ZrIr₃Al₂ [P4/mmm] | ML-r²SCAN | hydrostatic bulk modulus 236 GPa
La₂Ag₃Sn₂ [C2/m] | ML-r²SCAN | reflectance (450 nm) 49 %
KPbB₅O₉ [P2₁/c], Bi_Pb | ML-HSE06 (remark: further charges may be stable) | transition level below conduction band (+1/0) 2.0 eV
Sr₃Tl₂Ga₂Se₇ [P6₄22], at 300 K | ML-r2SCAN+rVV10 | lattice thermal conductivity in 100 nm grains 0.41 W/(m K)
Ca₃Ta₆Si₄O₂₆ [P6̄2m] | ML-r²SCAN | vibrational free energy (50 K) 77 meV/atom
C7H4OBr2 [P21] | ML-r2SCAN+rVV10 | estimated least direct gap slope with log volume 1.2 eV
Sr2ZrTiO6 [Fm-3m] | ML-r²SCAN | Poisson ratio 0.25
Cu₂SiO₅ [P1̄] | ML-r2SCAN+U | largest atomic moment 0.8 μB
ZrPt₆Zn₅ [Cmmm] | ML-r²SCAN | permittivity at 633 nm (ε1) 2
Pd12Co5 [I4/m] | ML-r²SCAN | absorption of a small sphere in water (400 to 700 nm) 14 μm²/μm³
FeScGaAlN₄ [Cm] | ML-r²SCAN | density 4.5 g/cm³
Y₃ONSe₂ [C2/m] | ML-r²SCAN | hole density of states mass 2.3 m_e